Machine-learning estimates, not calculations

ML-predicted HSE06 run on β-Ga2O3 in C2/m, Hf replacing a Ga atom next to a Te_O substitution finished: binding energy (Fermi level at the host's own trapped hole's level) = -1.29 eV